A machine-learned model estimated all of the following values to approximate the stated functional; they are not calculations or measurements. Some random noise has been added.

We report the ML-estimated HSE association energy (energy cost of separating the pair) for neutral defects for the V(As)-Mn(Ga) associate in zinc-blende GaAs (No. 216) as 0.1 eV.
The ML-estimated r²SCAN prediction for the interfacial segregation energy of one tellurium atom in place of a host Si atom located at the Si(001)/Zr5Ge3 boundary (remark: an idealized interface) is -2.53 eV.
Checked the ML-estimated r²SCAN segregation energy (energy change on moving the dopant from inside the semiconductor to its most stable interface site) for a single aluminum interstitial at the interface between Er2Pt and SiGe(110) (remark: an idealized interface) and got -2.6 eV.
For a single gallium atom replacing Si at the junction of Ru and Si(111) (remark: an idealized interface), the segregation energy (minimum dopant energy over interface sites minus its energy within the semiconductor) at the ML-estimated r²SCAN level of theory is about -0.55 eV.
ML-estimated r²SCAN | MoO2(010) (tugarinovite structure) covered first with 1.2e15 atoms/cm² of chlorine and then with Nb(110) (remark: not checked against measurements) | work of separation after relaxation | 0.1 J/m²
For interstitial Cu next to interstitial Li in diamond-cubic Ge (Fd-3m), the binding energy (neutral defects, isolated defects minus complex) at the ML-estimated HSE level of theory is 0.9 eV.
With ML-estimated r²SCAN, the interface segregation energy (referenced to the dopant inside the semiconductor, negative if the best interface site attracts it) for an interface between CaAl2 and Si(001) containing a single titanium interstitial (remark: an idealized interface) is about -1.0 eV.
Property: relaxed work of separation (impurity left on the energetically preferred surface); system: the Au(111)/YOF(0001) (rhombohedral oxyfluoride structure) stack with zirconium at a coverage of 0.43 ML between the layers (remark: not checked against measurements); ML-estimated r²SCAN value: 0.5 J/m².
Note on a defect pair of Cu in an interstitial position and Cu in an interstitial position (Cu_i–Cu_i) in 2H-molybdenum disulfide: complex binding energy (energy released on pairing) for neutral pair from neutral constituents with ML-estimated HSE is 0.1 eV.
Here the interface segregation energy (lowest-energy interface site minus semiconductor bulk site) for an interface between WGe2 and Si(001) containing the oxygen interstitial (remark: an idealized interface) is given by ML-estimated r²SCAN as -0.5 eV.
If you need the total vacancy-dopant binding energy for the N2CV cluster in diamond cubic Si (Fd-3m) (remark: all defects neutral), ML-estimated HSE gives about 5.5 eV.
We consider Na on Si's site next to P on Si's site in zinc-blende SiGe (F-43m, an ordered alloy), for which the ML-estimated HSE pair binding energy for neutral defects (positive = bound) is 1.27 eV.
We consider Mo3Si (A15) on Si(111) with iron at an interstitial site at the interface (remark: an idealized interface), for which the ML-estimated r²SCAN segregation energy (dopant energy at the best interface site minus that inside the semiconductor) is -0.94 eV.
Property: pair binding energy (positive if bound) for neutral defects; system: a defect pair of phosphorus on the zinc site and a sulfur vacancy defect in zinc-blende SZn; ML-estimated HSE value: about 3.2 eV.
System: a layer of TiN(001) on a substrate of Mo2C(111) (ζ-Fe2N structure) with 1.1e15 atoms/cm² of carbon sandwiched between them (remark: this method has passed no lab check, and failed one on pairs that react); functional: ML-estimated r²SCAN+rVV10; work of separation (relaxed, with the impurity staying on whichever surface gives the lower energy): about 1.43 J/m².
The ML-estimated HSE result for the E_b for neutral pair from neutral constituents (isolated defects minus complex) of a substitutional Cu impurity at the Ge site next to a substitutional Bi impurity at the Si site (Cu_Ge–Bi_Si) in zinc-blende Si0.5Ge0.5 (ordered arrangement of the alloy atoms) is 1.7 eV.
The ML-estimated r²SCAN number for the interfacial dopant segregation energy of a single scandium interstitial sitting between the Pt3In film and the Si(110) surface (remark: an idealized interface) is -2.5 eV.
